A fitted model's guesses for real and hypothetical materials

BaZnGaF7 (space group P21/c), Tc on F's site / ML-HSE06 (remark: further charges may be stable) / (+/0) defect level above the top of the valence band: 3.8 eV
Ga2Ge2O7 (space group Cmc21), O_i center / ML-HSE06 (remark: further charges may be stable) / (+/0) defect level above the top of the valence band: 1.7 eV
MgMoO4 (space group P2/c), interstitial H / ML-r2SCAN with HSE06 band edges (remark: further charges may be stable) / (+/0) defect level above the top of the valence band: 3.2 eV
tungsten(VI) oxide (WO3) (space group P-1), Li_i center / ML-r2SCAN with HSE06 band edges (remark: further charges may be stable) / (+/0) defect level above the top of the valence band: 3.0 eV
SiZrO4 (space group P21), V_Si center / ML-r2SCAN with HSE06 band edges (remark: further charges may be stable) / (+/0) defect level above the top of the valence band: 1.7 eV
aluminium tantalate (AlTaO4) (space group P2/c), W_Ta center / ML-DD-RSH-CAM (remark: further charges may be stable) / (+/0) defect level above the top of the valence band: 4.2 eV
palladium(II) selenide (PdSe) (space group P42/mbc), C_Se center / ML-r2SCAN with HSE06 band edges (remark: further charges may be stable) / (+/0) defect level above the top of the valence band: 0.5 eV
PtNa2H6 (space group Fm-3m), H_i center / ML-HSE06 (remark: further charges may be stable) / (+/0) defect level above the top of the valence band: 3.3 eV
ordered Hg0.5Cd0.5S (space group Pmn21), S_Cd center / ML-HSE06 (remark: further charges may be stable) / (+/0) defect level above the top of the valence band: 0.6 eV
Nb2Pd3Se8 (space group Pbam), W on Nb's site / ML-HSE06 (remark: further charges may be stable) / (+/0) defect level above the top of the valence band: 0.9 eV
CZGSe (Cu2ZnGeSe4) (space group I-42m), Mg_Cu center / ML-HSE06 (remark: further charges may be stable) / (+/0) defect level above the top of the valence band: 0.8 eV
SiPN3 (space group P21), Li_i center / ML-r2SCAN with HSE06 band edges (remark: further charges may be stable) / (+/0) defect level above the top of the valence band: 4.6 eV
ordered Mg0.5Cd0.5O (space group Cm), In_Cd center / ML-r2SCAN with HSE06 band edges (remark: further charges may be stable) / (+/0) defect level above the top of the valence band: 2.4 eV
Sr3BO3P (space group P63/mmc), C_P center / ML-HSE06 (remark: further charges may be stable) / (+/0) defect level above the top of the valence band: 1.0 eV
monoclinic barium orthotitanate, Sc_Ba center / ML-r2SCAN with HSE06 band edges (remark: further charges may be stable) / (+/0) defect level above the top of the valence band: 4.6 eV
TiHf2S6 (space group C2/m), Nb_Hf center / ML-DD-RSH-CAM (remark: further charges may be stable) / (+/0) defect level above the top of the valence band: 0.8 eV